These calculated values have been blurred a little, so none is exact.

Next is interstitial Na at the Ge/Si(110) interface (1.59·10¹⁴ at./cm²), where approximate r²SCAN puts the ΔE_seg (bulk Si → interface) at about -0.36 eV.
The approximate HSE functional places the (-2/-1) defect level below the bottom of the conduction band for a complex of sulfur-site carbon and sulfur-site carbon in tungstenite (tungsten(IV) sulfide) (P63/mmc) at 0.79 eV.
Evaluating the (+1/+2) defect level above the top of the valence band for Sc on Hf's site next to Ti on Hf's site in HfO2 (Pca21) (remark: the host may rearrange around Sc_Hf–Ti_Hf(+1); the host may rearrange around Sc_Hf–Ti_Hf(+2)) with approximate HSE gives 0.33 eV.
The short answer is that the approximate r²SCAN ΔE_seg (GaAs bulk → interface) for boron sitting on gallium or indium sites where the In0.25Ga0.75As layer meets the underlying GaAs(001) (1.56·10¹⁴ at./cm²) is about -0.07 eV.
The lowest total energy found for defects 4.01 Å apart minus that of the nearest pair in the -1 charge state obtained with approximate r²SCAN for a complex of substitutional indium and substitutional tin in Ge (germanium) is -0.20 eV.
Within approximate r2SCAN+rVV10 with HSE06 band edges, the electron injection barrier for the In(101)/CaMoO4(112) interface comes to 0.83 eV.
The predicted (0/+1) defect level below the bottom of the conduction band for Sr on Hf's site next to Y on Zr's site in HfZrO4 (Pc, an ordered alloy) (remark: the host may rearrange around Sr_Hf–Y_Zr(+1); the host may rearrange around Sr_Hf–Y_Zr(0)), using approximate HSE, is 4.7 eV.
Based on approximate r²SCAN, the upper limit on E_mig for 3D diffusion for Pd migration by the interstitial mechanism in HfSiO4 (I41/amd, zircon-type, charge 0) is estimated at 2.18 eV.
In the approximate r2SCAN+rVV10 with HSE06 band edges description of a PtSTe/MoSSe van der Waals heterostructure (remark: this method failed a lab check: barrier for holes), the band offset VBM(MoSSe) − VBM(PtSTe) is -0.5 eV.
For V_Pt-mediated Ni_Pt diffusion in Pt (platinum), we find the approximate r²SCAN diffusivity activation energy E_A to be 1.72 eV.
Within approximate r2SCAN (Ansatz, unrelaxed), the change in electron barrier height (ΔΦ_B,n) for boron replacing silicon at site 4 (surrounded by 1 Ti and 4 Si) in atomic plane 2 of sample 7 of an amorphous Ti0.50Si0.50 contact on silicon comes to 0.2 eV.
The entry for Hf migration by the interstitial mechanism in ZnSe (F-43m, zinc-blende, charge +2) records the approximate r²SCAN energy barrier for three-dimensional migration as 0.81 eV.
The approximate HSE result for the E_bind (neutral defects, positive means attraction) of a complex of arsenic-site sulfur and an arsenic vacancy in CuAu-I ordered In0.5Ga0.5As (P-4m2, ordered mixed crystal) is 0.08 eV.
Estimated E_bind (Fermi energy at mid-gap, positive means attraction) for a complex of gallium-site zinc and interstitial gallium in β-gallium sesquioxide (C2/m) (approximate HSE): 2.17 eV.
